amorphous Si23Ge8Te69 by an ML model of a learned potential => density 4.55 g/cm³
VCoSi on SiGe(110) by ML-r²SCAN with HSE06 band edges (remark: this method failed a lab check) => electron barrier 0.66 eV